However they are worded, all statements below give machine-learned estimates of the named method's results, not calculations or measurements. Some random noise has been added.

For a system consisting of substitutional In at an interface site in the HfSn/Si(001) stack (remark: an idealized interface), the ML-estimated r2SCAN interfacial segregation energy (energy at the preferred interface site, taking the semiconductor interior as zero) is -1.5 eV.
Note that the ML-estimated r2SCAN bulk-to-interface segregation energy for Ru at an interstitial site at the boundary between Si(001) and a film of Cr3Si (remark: an idealized interface) is -2.5 eV.
For the 1NN complex of one In atom in place of a host Be atom with a single Co interstitial in wurtzite BeO, the binding energy (separated minus paired, all defects neutral) expected from ML-estimated HSE06 is 0.3 eV.
For the pair binding energy for interstitial B and substitutional Sn on the Si site side by side in SiGe (remark: all defects neutral), the ML-estimated HSE06 value is 0.2 eV.
Going by ML-estimated HSE06, the pair binding energy (neutral charge states, negative if unbound) for the Cu_Ge substitutional defect directly beside a single vanadium interstitial in SiGe, ordered as zinc blende (the real alloy is random) should be about 2.18 eV.
For reference, the ML-estimated r2SCAN+rVV10 relaxed work of separation for CuAu(101)/Hf-ended HfB2(0001) (aluminium diboride structure) with 2.6 atoms of S per square nanometre between film and substrate (remark: this method has passed no lab check, and failed one on pairs that react) is 2.3 J/m².
The segregation energy (negative when the best interface site is more stable than a site inside the semiconductor) for the RhSi/Si(110) heterointerface hosting the Li interstitial (remark: an idealized interface), according to ML-estimated r2SCAN, is about -1.3 eV.
